Estimates, from a fitted model

For each compound: ML-estimated volume per atom [Å³]; ML-estimated linear thermal expansion coefficient [10⁻⁶ K⁻¹]; ML-estimated indentation hardness [GPa]
TiH8Ge2NOF5, 10.19 23.5 1.8
TeH5PbC4S2 (P-1), 15.29 22.6 1.4
CuHgOCl, 18.81 14.4 1.2
NaCl3(H2O) (P63/mcm, #193), 17.94 35.4 0.58
AlZnSClO4, 15.58 13.3 4.1
KAlHg6Rh3F25, 14.25 20.0 2.3
FePH5CO4F, 9.27 17.5 2.6
KRbSiCO5, 15.46 24.2 2.6
ZnAsCrC8O8, 16.41 10.0 4.1
Ni3AgV3H2O12 (C2/c, #15), 11.00 9.6 5.8
Ca2HgO4, 14.36 12.9 4.3
cobalt tetraphosphide, 14.61 7.7 12
Eu3SbI2.94Br0.06, 39.7 21.6 1.2
SrSiWO6, 13.09 7.5 6.1
ZnH2SeO5, 10.56 15.1 3.2
ZnDy2S4 (Pnma), 23.8 8.5 3.3
Te6PIF6, 25.4 26.1 1.3
Na2I4Co (P4/ncc, #130), 36.6 31.5 0.71
TlSmZnSe3, 27.0 13.3 1.8
PWO3, 12.38 7.1 12
FeV2H7As2NO6, 10.56 13.9 3.3
LaSi3Mn, 17.62 13.2 6.7
BaCo12B6, 10.41 10.2 14
La2Zr2O5S2 (I4/mmm, #139), 17.31 8.1 6.5